Predictions of a model fitted to DFT for possibly hypothetical materials:

## Ac8 Cu3 Ru6 in P-3m1, No. 164
ML-DFT-r2SCAN results
plasma energy: 2.5 eV

## AmAl2CuRu in P4/nmm
ML-r²SCAN, from the Fermi surface results
mean plasma frequency: 3.1 eV

## Al3 Mn4 Sb1 in P4/nmm, No. 129
ML-DFT-r2SCAN results
plasma energy: 3.2 eV

## Au1 Sn1 Sr1 in P-6m2, No. 187
ML-DFT-r2SCAN results
plasma energy: 4.5 eV

## Ag1 Bi1 In4 in C2/m, No. 12
ML-DFT-r2SCAN results
plasma energy: 6.0 eV

## N3 Ti4 in I4$_1$32, No. 214
ML-DFT-r2SCAN results
plasma energy: 3.0 eV

## TiNiSbRh in I4/mmm
ML-DFT-r2SCAN results
plasma energy: 2.7 eV

## Mg1 Sn1 Ti1 in Cmcm, No. 63
ML-DFT-r2SCAN results
plasma energy: 2.6 eV